Approximate values from a learned model for possibly hypothetical materials.

When amorphous Sr0.8Er0.2O1.1 on GaN is calculated with ML-r2SCAN with hybrid band edges (remark: a learned potential made the glass; this method failed a lab check; 4f levels left out), the ΔE_c (Sr0.8Er0.2O1.1 relative to GaN) is 1.14 eV.
When a film of Ca2Ta2O7 on GaN is calculated with ML-r2SCAN with hybrid band edges (remark: a learned potential made the glass; this method failed a lab check), the ΔE_c (Ca2Ta2O7 relative to GaN) is 1.82 eV.
When amorphous Hf0.6Ta0.4O1.6N0.4 on GaAs is calculated with ML-r2SCAN with hybrid band edges (remark: a learned potential made the glass; this method failed a lab check), the ΔE_c (Hf0.6Ta0.4O1.6N0.4 relative to GaAs) is 1.14 eV.
We ran ML-r2SCAN with hybrid band edges on amorphous Hf0.7Sn0.3O1.71P0.19 on GaN (remark: a learned potential made the glass; this method failed a lab check) and found that its ΔE_c (Hf0.7Sn0.3O1.71P0.19 relative to GaN) is 1.35 eV.
We ran ML-r2SCAN with hybrid band edges on a film of Y0.6Dy0.4O1.29N0.14 on 4H-SiC (remark: a learned potential made the glass; this method failed a lab check; 4f levels left out) and found that its ΔE_c (Y0.6Dy0.4O1.29N0.14 relative to 4H-SiC) is -0.09 eV.
When a film of Hf0.6Sc0.4O1.8 on 4H-SiC is calculated with ML-r2SCAN with hybrid band edges (remark: a learned potential made the glass; this method failed a lab check), the ΔE_c (Hf0.6Sc0.4O1.8 relative to 4H-SiC) is 0.77 eV.
When a film of B0.8Ta0.2O1.7 on GaN is calculated with ML-r2SCAN with hybrid band edges (remark: a learned potential made the glass; this method failed a lab check), the ΔE_c (B0.8Ta0.2O1.7 relative to GaN) is 2.57 eV.
We ran ML-r2SCAN with hybrid band edges on amorphous Ti0.6Hf0.4O1.45N0.36 on monolayer MoS2 (remark: a learned potential made the glass; this method failed a lab check) and found that its ΔE_c (Ti0.6Hf0.4O1.45N0.36 relative to MoS2) is 0.78 eV.
We ran ML-r2SCAN with hybrid band edges on a film of Cd0.7Zr0.3O1.3 on InGaSb2 (remark: a learned potential made the glass; this method failed a lab check) and found that its ΔE_c (Cd0.7Zr0.3O1.3 relative to InGaSb2) is 0.55 eV.
When a film of Be0.9Hf0.1O1.1 on Ge is calculated with ML-r2SCAN with hybrid band edges (remark: a learned potential made the glass; this method failed a lab check), the ΔE_c (Be0.9Hf0.1O1.1 relative to Ge) is 3.78 eV.
When a film of Sm2O3 on Ga2AsSb is calculated with ML-r2SCAN with hybrid band edges (remark: a learned potential made the glass; this method failed a lab check; 4f levels left out), the ΔE_c (Sm2O3 relative to Ga2AsSb) is 2.05 eV.
When a film of Al0.7B0.3O1.09N0.27 on 4H-SiC is calculated with ML-r2SCAN with hybrid band edges (remark: a learned potential made the glass; this method failed a lab check), the ΔE_c (Al0.7B0.3O1.09N0.27 relative to 4H-SiC) is 1.36 eV.
We ran ML-r2SCAN with hybrid band edges on a film of Al0.7Sc0.3O1.29N0.14 on 1L-MoS2 (remark: a learned potential made the glass; this method failed a lab check) and found that its ΔE_c (Al0.7Sc0.3O1.29N0.14 relative to MoS2) is 2.42 eV.
We ran ML-r2SCAN with hybrid band edges on a film of TbYO3 on InAs (remark: a learned potential made the glass; this method failed a lab check; 4f levels left out) and found that its ΔE_c (TbYO3 relative to InAs) is 3.07 eV.
We ran ML-r2SCAN with hybrid band edges on a film of Lu0.6Si0.4O1.7 on SiGe (remark: a learned potential made the glass; this method failed a lab check) and found that its ΔE_c (Lu0.6Si0.4O1.7 relative to SiGe) is 2.61 eV.
When a film of GeN0.19O1.71 on GaN is calculated with ML-r2SCAN with hybrid band edges (remark: a learned potential made the glass; this method failed a lab check), the ΔE_c (Ge1O1.71N0.19 relative to GaN) is 0.76 eV.
When a film of Sr0.3Ba0.7O on GaN is calculated with ML-r2SCAN with hybrid band edges (remark: a learned potential made the glass; this method failed a lab check), the ΔE_c (Ba0.7Sr0.3O1 relative to GaN) is 0.72 eV.
When amorphous Nb0.8Y0.2O2.3 on GaN is calculated with ML-r2SCAN with hybrid band edges (remark: a learned potential made the glass; this method failed a lab check), the ΔE_c (Nb0.8Y0.2O2.3 relative to GaN) is 0.94 eV.
We ran ML-r2SCAN with hybrid band edges on a film of Ta0.9Hf0.1O2.45 on GaN (remark: a learned potential made the glass; this method failed a lab check) and found that its ΔE_c (Ta0.9Hf0.1O2.45 relative to GaN) is 1.30 eV.
When a film of B0.7Hf0.3O1.65 on Ga2AsP is calculated with ML-r2SCAN with hybrid band edges (remark: a learned potential made the glass; this method failed a lab check), the ΔE_c (B0.7Hf0.3O1.65 relative to Ga2AsP) is 2.79 eV.
We ran ML-r2SCAN with hybrid band edges on amorphous Ti0.6Si0.4O2 on InP (remark: a learned potential made the glass; this method failed a lab check) and found that its ΔE_c (Ti0.6Si0.4O2 relative to InP) is 1.95 eV.
When a film of Hf0.9Pr0.1O1.95 on GaP is calculated with ML-r2SCAN with hybrid band edges (remark: a learned potential made the glass; this method failed a lab check; 4f levels left out), the ΔE_c (Hf0.9Pr0.1O1.95 relative to GaP) is 1.50 eV.
We ran ML-r2SCAN with hybrid band edges on a film of Y0.7Al0.3O1.5 on InGaAs2 (remark: a learned potential made the glass; this method failed a lab check) and found that its ΔE_c (Y0.7Al0.3O1.5 relative to InGaAs2) is 2.81 eV.
When a film of Ta0.8Ga0.2O2.3 on GaN is calculated with ML-r2SCAN with hybrid band edges (remark: a learned potential made the glass; this method failed a lab check), the ΔE_c (Ta0.8Ga0.2O2.3 relative to GaN) is 1.40 eV.